ML estimates (not calculations):

Calculations on a NbS2 contact to WSi2N4 monolayer with ML-r²SCAN+rVV10 with HSE06 band edges (remark: this method failed a lab check) yield an electron barrier of 2.39 eV.
With ML-r²SCAN+rVV10 with HSE06 band edges, we obtain for Os(0001) on an α-cristobalite-type SiO2(101) substrate an electron barrier of 4.04 eV.
Calculations on the (10-10) surface of Ca24Co5RhO36 [P-3] (from the bulk band edges) with ML-r²SCAN+U yield an ionization potential of 3.80 eV.
With ML-r2SCAN, we obtain for the crystalline W3YN4–a-Al2O3 interface (remark: a learned potential made the glass) a unrelaxed work of separation of 1.62 J/m².
With ML-r2SCAN, we obtain for Zr2O(VO4)2 [C2/m] a mean electron effective mass of 2.15 electron masses.
With ML-r2SCAN, we obtain for the crystalline AgPt–a-HfO2 interface, with 2 interfacial O atoms per nm² (remark: a learned potential made the glass; this method failed a lab check) an effective work function of 5.60 eV.
With ML-r2SCAN, we obtain for AgNa2NpO4 [Fmmm, No. 69] a hole mass of 4.4 m_e.
With ML-r²SCAN+rVV10, we obtain for C9H11IO3 [P-1, No. 2] a hole mass of 6.3 m_e.
Calculations on SiAs2O6 [P-3, No. 147] with ML-r²SCAN+rVV10 yield a shear modulus of 53 GPa.
With ML-r2SCAN, we obtain for NaLiO [I4/mmm, No. 139] a static dielectric constant of 7.1.
With ML-r2SCAN, we obtain for Sc4CoPt2 [R-3m, No. 166] a shear modulus of 49 GPa.
Calculations on Pt as a dilute alloying solute in aluminum [Im-3m, No. 229] with ML-r2SCAN yield a heat of solution from its element of -2.23 eV.
With an ML model of the study of a defect (r²SCAN, against HSE06's band edges), we obtain for an Y-on-Ge substitution in GeSiO4 [C2, No. 5] (remark: further charges may be stable) a defect's formation energy in mid-gap, under the growth that favours it of 2.89 eV.
With ML-HSE06, we obtain for sodium nitrate [R-3c, No. 167] a predicted band gap of 5.22 eV.
Calculations on the a-Sm0.8Ta0.2O1.7/GaN interface with ML-r²SCAN with hybrid band edges (remark: a learned potential made the glass; this method failed a lab check; 4f levels left out) yield an electron barrier of 1.53 eV.
Calculations on Ca2FeAl2Si3O13 [P2_1/m, No. 11] (T/K = 300) with ML-r²SCAN+U yield an isotopically pure lattice thermal conductivity of 4.7 W/(m K).
With ML-r²SCAN with HSE06 band edges, we obtain for a F-on-O substitution in tungsten(VI) oxide [R-3c, No. 167] (remark: further charges may be stable) a transition level above valence band (+1/0) of 2.48 eV.
Calculations on a (100)-oriented CaHgC4 surface [Fmmm, No. 69] with ML-RPBE yield an adsorption energy of NH2 by RPBE of 0.20 eV.
With ML-G0W0 with spin-orbit coupling, we obtain for CdGa3SiP6N15 [P1] a predicted band gap of 4.93 eV.
Calculations on PbBa11Te8Se4 [P1, No. 1] with ML-r²SCAN+rVV10 yield a bulk modulus of 34.7 GPa.
Calculations on amorphous Y0.7Gd0.3O1.5 on GaN with ML-r²SCAN with hybrid band edges (remark: a learned potential made the glass; this method failed a lab check) yield an electron barrier of 1.36 eV.
Calculations on a Si1−xGex (x = 0.96875)/In0.4375Ga0.5625As0.8125P0.1875 heterostructure, (001) orientation, at the in-plane lattice constant of GaAs with ML-HSE06 with spin–orbit coupling (remark: this method failed a lab check) yield a hole barrier from the first layer into the second of 0.47 eV.
With ML-r²SCAN+rVV10, we obtain for glassy Al2O3–HfO2–BaO (29 mol% Al2O3, 40 mol% HfO2, 31 mol% BaO) (remark: a learned potential made the glass) a density of 5.68 g/cm³.
With ML-r2SCAN, we obtain for Gd11Nb3O24 [P1] (remark: without LO-TO splitting) a highest zone-center phonon frequency of 790 cm⁻¹.